Surrogate-model predictions

P-3m1 TiSe2(0001) on Fm-3m PbS(100) | estimated r2SCAN+rVV10 (remark: this method failed a lab check: work of separation) | ideal work of separation (W_sep): 0.42 J/m2
LiPb(11-20) [R-3m]/Ag(111) [Fm-3m] | estimated r2SCAN+rVV10 | ideal work of separation (W_sep): 1.33 J/m2
Rh(111)/W2C(111) | estimated r2SCAN+rVV10 (remark: this method has passed no lab check, and failed one on pairs that react) | separation work: 4.45 J/m2
P63/mmc Hf(10-11) on Pm-3m LaPb3(100) | estimated r2SCAN+rVV10 | ideal work of separation (W_sep): 2.39 J/m2
TaRu(101) [P4/mmm]/GeS(100) [Pnma] | estimated r2SCAN+rVV10 (remark: this method failed a lab check: work of separation) | ideal work of separation (W_sep): 2.17 J/m2
Rb2O(111) [Fm-3m]/As2O5(101) [P212121] | estimated r2SCAN+rVV10 | ideal work of separation (W_sep): 2.06 J/m2
Co2Si(101) [Pnma]/InGaN2(010) [Pmc21] [wurtzite (10-10)] | estimated r2SCAN+rVV10 (remark: this method failed a lab check: work of separation) | ideal work of separation (W_sep): 2.74 J/m2
PrPt2(110) [Fd-3m]/BaSe(100) [Fm-3m] | estimated r2SCAN+rVV10 (remark: this method failed a lab check: work of separation) | ideal work of separation (W_sep): 1.14 J/m2
Fm-3m Pb(100) on Cmcm YGe3(001) | estimated r2SCAN+rVV10 | ideal work of separation (W_sep): 1.14 J/m2
Fe(110) [Im-3m]/Nb3Si(110) [P42/n] | estimated r2SCAN+rVV10 | ideal work of separation (W_sep): 4.92 J/m2
Nb(110)/bixbyite-structured In2O3(110) | estimated r2SCAN+rVV10 (remark: this method failed a lab check: a work of adhesion's change between two substrates) | separation work: 3.29 J/m2
MoP2(010) [Cmc21]/CsN3(101) [I4/mcm] | estimated r2SCAN+rVV10 (remark: this method failed a lab check: work of separation) | ideal work of separation (W_sep): 0.43 J/m2
YP(100) [Fm-3m]/HfIr3(110) [Pm-3m] | estimated r2SCAN+rVV10 | ideal work of separation (W_sep): 3.39 J/m2
Im-3m W(110) on I-42m NiSi3P4(102) | estimated r2SCAN+rVV10 (remark: this method failed a lab check: work of separation) | ideal work of separation (W_sep): 3.28 J/m2
Zr5Si3(10-10) [P63/mcm]/ZnSnP2(110) [I-42d] | estimated r2SCAN+rVV10 (remark: this method failed a lab check: work of separation) | ideal work of separation (W_sep): 2.76 J/m2
Fm-3m Cu(111) on Im-3m Nb(111) | estimated r2SCAN+rVV10 | ideal work of separation (W_sep): 3.27 J/m2
Pm-3m SmRh(100) on Pm-3m LaZn(110) | estimated r2SCAN+rVV10 | ideal work of separation (W_sep): 3.14 J/m2
HfMo2(100) [Fd-3m]/SrS2(001) [I4/mcm] | estimated r2SCAN+rVV10 (remark: this method failed a lab check: work of separation) | ideal work of separation (W_sep): 3.33 J/m2
Zr(0001)/NiGe(111) | estimated r2SCAN+rVV10 (remark: this method has passed no lab check, and failed one on pairs that react) | separation work: 3.71 J/m2
YGe3(001) [Cmcm]/Pt6Si5(001) [P21/m] | estimated r2SCAN+rVV10 | ideal work of separation (W_sep): 2.49 J/m2
AlP(110) [F-43m]/Ga2AsP(001) [P-4m2] [zincblende (100)] | estimated r2SCAN+rVV10 | ideal work of separation (W_sep): 1.17 J/m2
Fm-3m NiSi2(111) on Cmcm Ta3N5(110) | estimated r2SCAN+rVV10 (remark: this method failed a lab check: work of separation) | ideal work of separation (W_sep): 1.63 J/m2
P63/mmc Hf(10-10) on P6/mmm LaZn5(11-21) | estimated r2SCAN+rVV10 | ideal work of separation (W_sep): 3.11 J/m2
Pm-3m VRh3(100) on Pca21 ZrO2(100) | estimated r2SCAN+rVV10 (remark: this method failed a lab check: work of separation) | ideal work of separation (W_sep): 2.83 J/m2